Estimated by a model fitted to DFT

## monoclinic HfO$_{2}$, Cu$_\text{i}$-Ti$_\text{Hf}$ complex
estimated hybrid DFT (HSE06) results
remark: shallow levels aren't counted
(-2/-1) level relative to the valence band maximum: 5.28 eV

## alpha-GaN, Ni$_\text{i}$-Hf$_\text{Ga}$ complex
ML-hybrid DFT (HSE06) results
remark: shallow levels aren't counted
(+2/+3) level relative to the valence band maximum: 0.21 eV

## ordered Hf$_{0.5}$Zr$_{0.5}$O$_{2}$ [Pc], Ti$_\text{Hf}$-Li$_\text{Hf}$ complex, alloy in an ordered configuration
estimated hybrid DFT (HSE06) results
remark: shallow levels aren't counted
(0/+1) level relative to the valence band maximum: 0.68 eV

## β-Ga2O3 [C2/m], As on O's site next to interstitial F
ML-hybrid DFT (HSE06) results
remark: shallow levels aren't counted
(0/+2) level relative to the valence band maximum: 2.08 eV

## α-quartz SiO$_{2}$ [P3$_{2}$21], Zr$_\text{Si}$-Se$_\text{O}$ complex
estimated hybrid DFT (HSE06) results
remark: shallow levels aren't counted
(+1/+2) level relative to the valence band maximum: 1.37 eV

## baddeleyite (ZrO$_{2}$), Vac$_\text{Zr}$-B$_\text{Zr}$ complex
ML-predicted hybrid DFT (HSE06) results
remark: shallow levels aren't counted
(-1/0) level relative to the valence band maximum: 1.25 eV

## theta-Al$_{2}$O$_{3}$ [C2/m], Na$_\text{i}$-I$_\text{O}$ complex
ML-hybrid DFT (HSE06) results
remark: shallow levels aren't counted
(+2/+3) level relative to the valence band maximum: 0.04 eV

## bixbyite In$_{2}$O$_{3}$ [Ia$\bar{3}$], Cl$_\text{O}$-Be$_\text{In}$ complex
ML-estimated hybrid DFT (HSE06) results
remark: shallow levels aren't counted
(0/+1) level relative to the valence band maximum: 0.66 eV

## anatase TiO$_{2}$ [I4$_{1}$/amd], Te$_\text{O}$-Ca$_\text{Ti}$ complex
estimated hybrid DFT (HSE06) results
remark: shallow levels aren't counted
(+4/+6) level relative to the valence band maximum: 1.24 eV

## InGaZnO$_{4}$ [P2/m], F$_\text{i}$-Be$_\text{Zn}$ complex, alloy in an ordered configuration
ML-predicted hybrid DFT (HSE06) results
remark: shallow levels aren't counted
(+1/+2) level relative to the valence band maximum: 0.1 eV

## diamond-cubic Ge [Fd$\bar{3}$m], O$_\text{Ge}$-Cl$_\text{Ge}$ complex
ML-predicted hybrid DFT (HSE06) results
remark: shallow levels aren't counted
(-1/0) level relative to the valence band maximum: 0.65 eV

## 2H-WS2 [P63/mmc], B on W's site next to F on S's site
ML-hybrid DFT (HSE06) results
remark: shallow levels aren't counted
(-2/-1) level relative to the valence band maximum: 0.8 eV